Values estimated by a neural network for possibly hypothetical materials

| Compound | Space group | System | Method | Remark | Result |
|---|---|---|---|---|---|
| bcc Mo (100)/tetragonal InGaSb2 (001) [zincblende (100)] interface | - | - | ML-r²SCAN+rVV10 with HSE06 band edges | this method failed a lab check | electron barrier height 0.1 eV |
| PbZrO3/SrHfO3 heterojunction, pseudomorphic on LaScO3(001) | - | - | an ML model of a dielectric-dependent hybrid+SOC | this method failed a lab check | conduction band discontinuity ΔEc (positive if higher in SrHfO3) 1.7 eV |
| CdS0.4375Se0.5625/In0.5625Ga0.4375As0.75Sb0.25 on GaSb(001) | - | - | ML-HSE06+SOC | this method failed a lab check | conduction band discontinuity ΔEc (positive if higher in In0.5625Ga0.4375As0.75Sb0.25) -0.2 eV |
| a-SiO2/a-HfO2 heterostructure with a ternary oxide interlayer of 75 cation% Pr and 25 cation% Pb | - | - | ML-r²SCAN | a learned potential made the glass; this method failed a lab check; the HfO2 is largely crystalline | threshold voltage shift -0.72 V |
| BaMn2(PO4)2 | C2/c, monoclinic | - | ML-r²SCAN+U | - | ΔHf -2.7 eV atom⁻¹ |
| Al0.625Ga0.375As0.125Sb0.875/AlAs1−xSbx (x = 0.5) heterojunction, pseudomorphic on Zn0.0625Mg0.9375Se(001) | - | - | ML-HSE06+SOC | this method failed a lab check | valence band discontinuity ΔEv (positive if higher in Al0.625Ga0.375As0.125Sb0.875) 0.6 eV |
| ErOs2P2 | C2/c, monoclinic | - | ML-r²SCAN | - | K0 185 GPa |
| AlxGa1−xAs (x = 0.625)/AlAs1−xPx (x = 0.375) heterojunction, pseudomorphic on GaAs(001) | - | - | ML-HSE06+SOC | this method failed a lab check | conduction band discontinuity ΔEc (positive if higher in AlAs0.625P0.375) -0.4 eV |
| amorphous In68Pb22B10 oxide | - | - | ML-r²SCAN+rVV10 | a learned potential made the glass | E_form -1.8 eV atom⁻¹ |
| BaBi2Se4 | Imma, orthorhombic | neutral point defect v_Bi, Bi-rich | ML-r²SCAN | - | formation enthalpy 2.8 eV |
| Rh2SnAs | P21/c, monoclinic | - | ML-r²SCAN+rVV10 | - | predicted bandgap 0.0 eV |
| film of cubic antiperovskite Ca3PN (100) on hexagonal Mg (0001) | - | - | ML-r²SCAN+rVV10 | this method failed a lab check | W_sep 1.2 J/m^2 |
| Ni3Cu2B | Cmcm | - | ML-r²SCAN+D4 | - | shear elastic modulus 72 GPa |
| PrSi | Pnma | - | ML-r²SCAN | - | resistivity ρ at 300 K 45 uOhm cm |
| BaCd(SiO3)2 | R-3, rhombohedral | - | ML-r²SCANh | without LO-TO splitting | highest Γ-point phonon frequency 1007 1/cm |
| Mo4Fe2C3 | P-6m2 | (0001) surface | ML-r²SCAN | - | surface energy per unit area 2.5 J/m^2 |